Estimated by a model fitted to DFT

Within estimated DFT-r2SCAN, vacancy-assisted diffusion of substitutional rhenium on silicon sites in 4H-silicon carbide in #186 (net charge 0) is found to have a migration barrier of 4.49 eV.